To the reader: each result here is what a machine-learned model estimates the named functional would give, not a calculation or measurement. Some random noise has been added.

For a system consisting of TiSi-terminated Ti₅Si₃(10-11) coated with Cu(001), with 10.7 atoms of F per square nanometre at the boundary (remark: this method has passed no lab check, and failed one on pairs that react), the estimated r2SCAN+rVV10 film-substrate work of separation (including relaxation, with the impurity remaining on the surface where it is more stable) is 0.71 J/m^2.
The estimated r2SCAN meta-GGA data give the separation energy per unit area (after relaxation, impurity kept on the side that minimizes the energy) for Pd₂Si(10-11) coated with Ta(110), with 12.9 atoms/nm² of S at the boundary (remark: not checked against measurements) as 0.7 J/m^2.
Estimated E_b (> 0 is attractive) for neutral pair from neutral constituents for a sulfur–rhenium defect pair (S_i–Re_Si) in diamond cubic Si (estimated HSE06 hybrid DFT): 0.87 eV.
Note that the estimated HSE06 hybrid DFT total binding energy (neutral cluster relative to all its separate neutral parts, positive if bound) for the vacancy-centred In2Bi2V cluster in α-Ge is 5.01 eV.
Checked the estimated HSE06 hybrid DFT binding energy (positive if they attract) (between neutral defects) for cadmium substituting for tungsten complexed with a native sulfur interstitial (Cd$_{\mathrm{W}}$–S$_{\mathrm{i}}$) in tungstenite (tungsten disulphide) (P6$_3$/mmc) and got about 1.1 eV.
The estimated HSE06 hybrid DFT data give the pairing energy for neutral pair from neutral constituents (energy cost of separating the pair) for the complex formed by a vanadium-for-In substitution and a Ta-for-In substitution in CuAu-type In0.5Ga0.5As (chemically ordered alloy) as 0.01 eV.
The minimum segregation energy (interface minus semiconductor interior, at the most favourable site) obtained with estimated r2SCAN meta-GGA for a single Te atom replacing Si at the interface of Si(111) with an overlayer of PtGe (remark: an idealized interface) is about -1.5 eV.
System: substitutional Si on the Ge site sitting between the Co film and the Ge(110) surface (remark: an idealized interface); functional: estimated r2SCAN meta-GGA; segregation energy (final minus initial energy as the dopant leaves the semiconductor interior for the best interface site): 0.17 eV.
The relaxed adhesion energy (work per area to split the interface, minimized over which surface keeps the impurity) for an overlayer of Bi(0001) on V-terminated VB₂(0001) with 10.5 B atoms per square nanometre at the buried interface (remark: this method has passed no lab check, and failed one on pairs that react), according to estimated r2SCAN+rVV10, is 0.94 J/m^2.
At the estimated r2SCAN meta-GGA level, the work of separation (relaxed separated slabs minus the joined interface, per unit area, with the impurity on its preferred side) for Au(001) in contact with CaMoO₄(001) across an interface containing a sheet density of 1.1e15 H atoms per cm² (remark: not checked against measurements) is 0.1 J/m^2.
